Compound, Space group, Case, Theory, Remark, Result
PtO2 (100)/AuBr (001) interface, -, -, ML-r2SCAN+rVV10 with HSE06 band edges, -, valence band offset of PtO2 with respect to AuBr -0.8 eV
"amorphous hafnium aluminum zirconium oxide (Al/(Hf+Al+Zr) = 0.24, Zr/(Hf+Al+Zr) = 0.22)", -, -, ML-r2SCAN+rVV10, a learned potential made the glass, Young's modulus E 150 GPa
NaLuF4, "P3, trigonal", -, ML-r2SCAN meta-GGA, -, predicted VBM–CBM gap 7.6 eV
LiCsTiO3, C2/c, at 300 K, ML-r2SCAN meta-GGA, -, phonon thermal conductivity of the isotopically pure crystal 3.1 W/mK
Rh2Cu9Zn, "P4/mmm, tetragonal", -, ML-r2SCAN meta-GGA, -, bulk modulus 176 GPa
Lu2ThO5, C2/m, (100) surface, ML-r2SCAN meta-GGA, -, ionization energy 5.7 eV
MgCd3Mo4N8, "I-4, tetragonal", (101) surface, ML-r2SCAN+rVV10, -, ionization energy 4.0 eV
Ba3Sb2P4, "P-1, triclinic", absolute temperature 300 K, ML-r2SCAN meta-GGA, -, phonon thermal conductivity of the isotopically pure crystal 1.1 W/mK
LiNi12O13, "R-3, rhombohedral", "neutral vacancy on the lithium sublattice (VLi), under lithium-rich conditions", ML-r2SCAN meta-GGA, -, formation energy 2.9 eV
Mg3Ca/amorphous SiO2, -, -, ML-r2SCAN meta-GGA, a learned potential made the glass; this method failed a lab check, metal gate effective work function 3.1 eV
K5AuP2, P63/mmc, -, ML-r2SCAN meta-GGA, -, low-frequency dielectric constant 11
"amorphous Sn-Se-Ge (14 at.% Se and 12 at.% Ge, balance Sn)", -, -, ML-r2SCAN+rVV10, a learned potential made the glass, Young's modulus E 46 GPa
PdPtSe2, "P-1, triclinic", fluorine on the selenium site (FSe), ML-r2SCAN with HSE06 band edges, further charges may be stable, (+1/0) level relative to the valence band maximum 0.7 eV
YTaCo2Sb2, "Pmn2_1, orthorhombic", "(103) surface, from the bulk band edges", ML-HSE06 hybrid DFT, -, ionization energy 4.4 eV
LiTl2MoF6, "Fm-3m, cubic", -, ML-r2SCAN+U and HSE06, -, high-frequency dielectric constant 3.2
amorphous Si48P45Bi7 oxide, -, -, ML-r2SCAN with HSE06's shift, a learned potential made the glass; this method failed a lab check, predicted optical band gap Eg from the Tauc plot 5.8 eV
BaSbF7, "Pa-3, cubic", "oxygen on the fluorine site (OF), Δμ at the growth limit of lowest defect ΔHf", ML-r2SCAN with HSE06 band edges, further charges may be stable, formation energy for EF in the middle of the band gap 2.1 eV
Ta5Re3W9C15, "P1, triclinic", -, ML-r2SCAN meta-GGA, -, intraband plasma frequency 2.4 eV
Y2LuSbO7, "Imma, orthorhombic", -, ML-HSE06 hybrid DFT, -, high-frequency dielectric constant 3.7
"amorphous silicon tantalum lanthanum oxide (Ta/(Si+Ta+La) = 0.2, La/(Si+Ta+La) = 0.2)", -, -, ML-r2SCAN meta-GGA, a learned potential made the glass, predicted bandgap with tail states 4.1 eV
Cr5O12, "R-3c, rhombohedral", (01-12) surface, ML-r2SCAN+U+rVV10, -, ionization energy 7.6 eV
PbGe2Te3, "Cmc2_1, orthorhombic", (001) surface, ML-r2SCAN+rVV10, -, ionization energy 4.6 eV
amorphous Ga46Hf45La9 oxide, -, -, ML-r2SCAN+rVV10, a learned potential made the glass, formation energy per atom -3.0 eV atom⁻¹
PtSi on Ge(110), -, -, ML-r2SCAN with HSE06 band edges, this method failed a lab check, electron injection barrier 0.6 eV